Predictions of a model fitted to DFT for real and hypothetical materials

With ML-DFT-r2SCAN, we obtain for In3Ag2Al7 (R-3m) a lowest plasmon of 13.2 eV. With ML-DFT-r2SCAN, we obtain for Zr5Si2S (I4/mcm) a lowest plasmon of 18.4 eV.